Surrogate-model predictions (not calculations)

We ran ML-r²SCAN+rVV10 on amorphous B25.9La19.5O27.3N27.3 (remark: a learned potential made the glass) and found that its volumetric mass density is 4.74 g cm⁻³.